Machine-learning estimates, not calculations

According to ML-estimated HSE06, Cu on Hf's site next to La on Hf's site in monoclinic HfO2 (space group P21/c) (remark: shallow levels aren't counted) has a location of ε(-1/-2) above the valence band edge of 1.51 eV.